Sc(CN2)F (P21/m)
functional: ML-r2SCAN
elastic tensor component C44: 38.5 GPa

TiV6As4 (P-6m2)
functional: ML-r2SCAN
elastic tensor component C44: 71.7 GPa

BaAu₄Ge₂ (C2/m, monoclinic)
functional: ML-r2SCAN
elastic tensor component C44: 25.3 GPa

Ti₈AgIr₆Au₃ (P3̄m1, trigonal)
functional: ML-r2SCAN
elastic tensor component C44: 45.8 GPa